Estimates, from a fitted model

Columns: ML-estimated thermal conductivity k [W/m·K]; ML-estimated bulk modulus [GPa]
PtP3 = 23.0 169
ZrAg2TeO6 = 2.17 149
NdSmO3 = 2.08 143
Sc0.3Yb1.7Si2O7 = 4.00 153
Al13Ru4 = 9.6 128
Ho3SbO7 = 1.70 164
Co1.02Ta2.98P0.02S6 = 3.53 97
Sr3Bi2TeO9 (P-3c1) = 1.07 105
Cu0.55Au0.08Ag0.32InTe2 = 1.41 40.4
ordered Mg2Sn0.75Si0.25 = 3.84 44.9
CrAsP = 8.2 148
Zn0.92Cu0.08O = 13.0 140
Zn4Yb9Sb9 = 1.04 50
Mg0.96Co0.04 = 57 40.1
NiF = 32.3 104
Ba0.49Eu0.51TiO3 = 2.47 150
CsTaO(OH)4 = 0.88 27.5
BiCdSCl2 = 0.60 38.6
Cd0.92Be0.08Te = 2.15 43.2
EuCo3S4 = 2.51 73
AgClF4 = 0.59 21.8
AsO9V3 = 3.06 71
CsScW2O8 = 2.21 34.3
CuGe = 53 102
SrGa2Se4 = 1.43 34.5
TlLaS2 = 1.22 39.9
RhPTe3 = 2.39 37.3
Zn2YbSe2 = 1.98 57
CdBrCl = 1.28 21.9
Fe2TlSe3 = 2.04 25.5
NaLiCrInTe4 = 0.83 27.5
SnK2As2 = 1.27 20.4